Machine-learning estimates, not calculations

C [Fd-3m], B on C's site next to Re on C's site by surrogate HSE → binding energy of the complex (neutral defects, isolated defects minus complex) 5.62 eV
GeO2 [P42/mnm], N migration by the vacancy mechanism, rutile, on O's site, paired with a vacancy of O, charge -1 by estimated r²SCAN → migration barrier 4.24 eV
zinc-blende cadmium telluride, diffusion of interstitial nitrogen, 1+ charge state by ML-predicted r²SCAN → migration barrier 0.85 eV
wurtzite ZnO [P63mc], C on O's site next to Sc on Zn's site by ML-HSE (remark: shallow levels aren't counted) → (+2/+3) thermodynamic transition level above the valence band edge 0.28 eV
cubic indium oxide, sulfur-germanium pair (SO–GeIn) by ML-predicted HSE (remark: shallow levels aren't counted) → (+1/+3) thermodynamic transition level above the valence band edge 1.32 eV
monoclinic hafnium oxide [P21/c], vacancy-sodium pair (VO–NaHf) by ML-estimated HSE (remark: shallow levels aren't counted) → (+1/+2) thermodynamic transition level below the conduction band edge 5.33 eV
ordered Hf0.5Zr0.5O2 [Pc], chromium-tungsten pair (Cr_i–W_Hf), ordered alloy by ML-estimated HSE (remark: shallow levels aren't counted) → (-1/0) thermodynamic transition level above the valence band edge 4.49 eV
romarchite (tin monoxide), defect pair of interstitial vanadium and a sulfur-on-oxygen substitution by surrogate HSE → binding energy of the complex (S_O⁰ + vanadium_i⁺² → (S_O–vanadium_i)⁺², isolated defects minus complex) 0.12 eV